Estimated by a model fitted to DFT

With estimated HSE06, we obtain for a complex of Mn substituting for In and substitutional Ga on the In site at nearest-neighbour separation in bixbyite In2O3 [Ia-3] an energy released by the reaction Ga_In(0) + Mn_In(+1) → Ga_In–Mn_In(+1) of 0.07 eV.
Calculations on a Re-for-Hf substitution complexed with a vanadium interstitial in monoclinic HfO2 with ML-DFT-HSE06 (remark: shallow levels aren't counted) yield a (−1/−2) double acceptor level above the valence band of 4.86 eV.
Calculations on an interstitial vanadium atom neighboring an Y-on-Zr substitution in m-zirconium oxide with estimated HSE06 yield a binding energy (positive if they attract) (between neutral defects) of 3.98 eV.
With ML-estimated HSE06, we obtain for Li on Ga's site next to Sc on Ga's site in β-Ga2O3 (remark: shallow levels aren't counted) a transition level above valence band (+1/0) of 1.03 eV.
With ML-estimated HSE06, we obtain for a complex of a Sr atom occupying a Si site and an O vacancy in α-quartz SiO2 a binding energy (positive if they attract) (Fermi level at the valence band's top) of 2.26 eV.
With ML-predicted HSE06, we obtain for the Fe_Sn-Lu_Sn complex in litharge-type SnO an energy lowering upon pairing, Fe_Sn(+1) + Lu_Sn(-1) → Fe_Sn–Lu_Sn(0) of 0.35 eV.
With estimated r2SCAN, we obtain for the Mo_Si–V_Si complex in fluorite-type CoSi2 a migration energy of 2.08 eV.
Calculations on Te on Ge's site next to a vacancy of Ge in diamond-cubic Ge [Fd-3m] with ML-predicted HSE06 (remark: shallow levels aren't counted) yield a -1/-2 level relative to the VBM of 0.43 eV.
Calculations on substitutional Y on the Ca site paired with O at an interstitial site at nearest-neighbour distance in CaF2 [Fm-3m] with ML-estimated HSE06 yield a binding energy in the neutral charge state of 5.5 eV.
Calculations on zirconium substituting for gallium paired with an oxygen interstitial in wurtzite GaN [P63mc] with ML-estimated HSE06 (remark: shallow levels aren't counted) yield a transition level for +1/-1 relative to the VBM of 2.07 eV.
With estimated HSE06, we obtain for interstitial K next to interstitial N in theta-Al2O3 [C2/m] a stabilization energy of the pair in K_i(+1) + N_i(+1) → K_i–N_i(+2) of -0.34 eV.
Calculations on K replacing a Si atom paired with a vacancy on the Si site in diamond cubic Si [Fd-3m] with ML-predicted HSE06 yield an energy released by the reaction K_Si(0) + v_Si(0) → K_Si–v_Si(0) of 4.54 eV.
Calculations on the first-neighbour pair formed by the N interstitial and substitutional Cl on the C site in 4H-SiC with ML-HSE06 (remark: shallow levels aren't counted) yield a ε(0/-1) referenced to the valence band edge of 2.93 eV.
With ML-HSE06, we obtain for the Fe interstitial in the first coordination shell of the Be-on-Mg substitution in rock-salt MgO an energy released by the reaction Be_Mg(0) + Fe_i(+1) → Be_Mg–Fe_i(+1) of 0.88 eV.
With ML-estimated HSE06, we obtain for Na at an interstitial site next to a vacancy left by a missing In atom in zinc-blende InP [F-43m] a binding energy (positive if they attract) (between neutral defects) of 1.45 eV.
Calculations on Ga at a B site paired with S replacing a N atom in hexagonal BN with ML-estimated HSE06 yield a pair binding energy for a Fermi level at the conduction band's bottom of 2.4 eV.
Calculations on the Ga-on-Zr substitution next to one K atom in place of a host Hf atom in Hf0.5Zr0.5O2 in hafnia's polar orthorhombic form, with Hf and Zr in alternate (001) planes with ML-predicted HSE06 yield a binding energy at E_F = the conduction band's bottom of -0.38 eV.
With surrogate HSE06, we obtain for a single Te atom replacing O directly beside Zn substituting for Ge in rutile GeO2 a binding energy when E_F lies at the conduction band's bottom of 0.47 eV.
Calculations on P on In's site next to Sr on In's site in InGaZnO4 [P2/m] (an ordered alloy) with ML-predicted HSE06 (remark: shallow levels aren't counted) yield a CBM-referenced depth of ε(+2/+1) of 2.86 eV.
With ML-predicted HSE06, we obtain for a complex of Zn at a site normally held by Al and one Fe atom in place of a host Al atom at nearest-neighbour separation in wurtzite AlN a complex binding energy, Fe_Al(+1) + Zn_Al(0) → Fe_Al–Zn_Al(+1) of 0.16 eV.
Calculations on Ru_i(+1) in C (diamond-cubic) with ML-HSE06 yield a diffusion barrier of 2.06 eV.
With ML-predicted r2SCAN, we obtain for Br_i carrying total charge -1 in ZnS (zinc-blende) a long-range migration barrier of 0.6 eV.
With ML-HSE06, we obtain for a Cr interstitial beside Na in place of one Ga atom in zinc-blende GaAs (remark: shallow levels aren't counted) a thermodynamic charge transition level (0/-1) from the valence band of 0.77 eV.
With ML-r2SCAN, we obtain for As in interstitial configuration carrying total charge +1 in Y3Al5O12 (garnet) a migration barrier of 0.84 eV.